ML-r²SCAN gives the (102) surface of Sr5Zn3Sn4B6Mo6 (Amm2) a surface energy σ of 1.20 J m-2.
ML-r2SCAN+rVV10 predicts that a P42/mnm MoO2(100)/Cmcm InVO4(001) junction, coincidence cell 2 (remark: this method failed a lab check) has a work of separation per unit area of 1.05 J m-2.